These calculated values have been blurred a little, so none is exact

approximate HSE06 predicts that the $\mathrm{C_{O}}$–$\mathrm{Sr_{Hf}}$ pair in monoclinic hafnium oxide (remark: the host may rearrange around C_O–Sr_Hf(+1)) has a pair binding energy (($\mathrm{C_{O}}$–$\mathrm{Sr_{Hf}}$)$^{•}$ formed from $\mathrm{C_{O}}^{•••}$ + $\mathrm{Sr_{Hf}}$′′, positive means attraction) of 2.05 eV.